Output of a DFT surrogate for known or invented materials:

According to ML-r2SCAN+rVV10, Sr(ClO4)2·4H2O (P-1) has a predicted band gap of 6.38 eV.
At the ML-HSE06 level, ZnNiVO4 (C2221) shows an electronic permittivity of 4.59.